Surrogate-model predictions

Formula  Symmetry  Case  Method  Result
monoclinic Ga2O3  -  Mo substitutional on Ga adjacent to a Cl substitutional on O  ML-predicted HSE06 hybrid DFT  E_b (energy released on pairing) for (Cl_O–Mo_Ga)[+] from Cl_O[+] + Mo_Ga[0] 0.02 eV
wurtzite GaN  P63mc  F on N's site next to La on Ga's site  ML-estimated HSE06 hybrid DFT  E_b (energy released on pairing) for (F_N–La_Ga)[2+] from F_N[2+] + La_Ga[0] 0.74 eV
zinc selenide ZnSe  -  N substitutional on Se adjacent to a Ga substitutional on Zn  surrogate HSE06 hybrid DFT  E_b (energy released on pairing) for (Ga_Zn–N_Se)[0] from Ga_Zn[+] + N_Se[-] 0.79 eV
4H-SiC  -  vacancy on the Si sublattice adjacent to Si on the C site  ML-HSE06 hybrid DFT  E_b (energy released on pairing) for (Si_C–V_Si)[0] from Si_C[0] + V_Si[0] 2.62 eV
monoclinic HfO2  -  P substitutional on O adjacent to a Lu substitutional on Hf  estimated HSE06 hybrid DFT  E_b (energy released on pairing) for (Lu_Hf–P_O)[0] from Lu_Hf[-] + P_O[+] 0.46 eV
Ge  -  N interstitial adjacent to Bi at a substitutional site  ML-estimated HSE06 hybrid DFT  E_b (energy released on pairing) for E_F at the VBM 0.08 eV
indium gallium zinc oxide InGaZnO4  P2/m  Mg substitutional on Zn adjacent to a Ge substitutional on In, ordered alloy  ML-predicted HSE06 hybrid DFT  E_b (energy released on pairing) for (Ge_In–Mg_Zn)[+] from Ge_In[+] + Mg_Zn[0] 0.01 eV
A-La2O3  -  La on the O site adjacent to an As substitutional on O  ML-predicted HSE06 hybrid DFT  E_b (energy released on pairing) for neutral defects 2.43 eV
β-Si3N4  P63/m  In on Si's site next to interstitial Cr  ML-HSE06 hybrid DFT  E_b (energy released on pairing) for (In_Si–Cr_i)[2+] from In_Si[0] + Cr_i[2+] 1.83 eV
zinc-blende SiGe  -  H interstitial adjacent to a Ca substitutional on Si, ordered alloy  ML-estimated HSE06 hybrid DFT  E_b (energy released on pairing) for (Ca_Si–H_i)[+] from Ca_Si[0] + H_i[+] 0.92 eV
BN  F-43m  Na on B's site next to interstitial O  surrogate HSE06 hybrid DFT  E_b (energy released on pairing) for neutral defects 1.93 eV
HfSiO4  I41/amd  Ge on Hf's site next to P on O's site  estimated HSE06 hybrid DFT  E_b (energy released on pairing) for neutral defects 1.48 eV
rutile SnO2  -  S substitutional on O adjacent to a Mo substitutional on Sn  ML-estimated HSE06 hybrid DFT  E_b (energy released on pairing) for (Mo_Sn–S_O)[+] from Mo_Sn[+] + S_O[0] 0.15 eV
monoclinic ZrO2  -  Li interstitial adjacent to a C substitutional on O  ML-HSE06 hybrid DFT  E_b (energy released on pairing) for (C_O–Li_i)[5+] from C_O[4+] + Li_i[+] -0.24 eV
cubic BAs  -  Cu interstitial adjacent to a vacancy on the As sublattice  surrogate HSE06 hybrid DFT  E_b (energy released on pairing) for (V_As–Cu_i)[-] from V_As[-] + Cu_i[0] 2.84 eV
wurtzite BeO  P63mc  Li interstitial adjacent to a Mo substitutional on Be  estimated HSE06 hybrid DFT  E_b (energy released on pairing) for (Mo_Be–Li_i)[+] from Mo_Be[0] + Li_i[+] 0.45 eV